Machine-learning estimates, not calculations

[surrogate HSE] bixbyite In₂O₃, calcium-for-indium substitution complexed with a silicon-for-indium substitution: Eb ((Ca_In-Si_In)⁺² from Ca_In⁺¹ + Si_In⁺¹, energy cost of separating the pair) = 0.77 eV
[surrogate HSE] hexagonal GeO₂, beryllium-for-germanium substitution complexed with an interstitial carbon atom: Eb (neutral defects, energy cost of separating the pair) = 6.55 eV
[surrogate HSE] 2H-WS₂ (space group P6₃/mmc, No. 194), copper-for-tungsten substitution complexed with a zinc-for-tungsten substitution: Eb ((Cu_W-Zn_W)⁻² from Cu_W⁻¹ + Zn_W⁻¹, energy cost of separating the pair) = 0.42 eV
[ML-r²SCAN] C1 Ti1 (space group Fm3̄m, No. 225), diffusion of carbon-site indium via carbon vacancies, rock-salt: migration barrier = 5.16 eV